# Properties predicted by machine learning for real and hypothetical materials

* Au3Al/amorphous Al2O3: ML-DFT-r2SCAN (remark: a learned potential made the glass; this method failed a lab check) metal gate effective work function 4.35 eV
* Pd3Nb on amorphous ZrO2: ML-DFT-r2SCAN (remark: a learned potential made the glass; this method failed a lab check) metal gate effective work function 4.42 eV
* Tl3Nb/amorphous SiO2: ML-DFT-r2SCAN (remark: a learned potential made the glass; this method failed a lab check) metal gate effective work function 3.79 eV
* largely disordered Al3Ir/amorphous ZrO2, interfacial oxygen 4.5 nm⁻²: ML-DFT-r2SCAN (remark: a learned potential made the glass; this method failed a lab check) metal gate effective work function 3.55 eV
* crystalline Ru3Ti/amorphous HfO2: ML-DFT-r2SCAN (remark: a learned potential made the glass; this method failed a lab check) metal gate effective work function 4.26 eV
* largely disordered Sc3V on amorphous HfSiO4 with 7 O/nm² between them: ML-DFT-r2SCAN (remark: a learned potential made the glass; this method failed a lab check) metal gate effective work function 3.64 eV
* Ba3Ca/amorphous Al2O3: ML-DFT-r2SCAN (remark: a learned potential made the glass; this method failed a lab check) metal gate effective work function 3.27 eV
* Al3La/amorphous ZrO2: ML-DFT-r2SCAN (remark: a learned potential made the glass; this method failed a lab check) metal gate effective work function 3.64 eV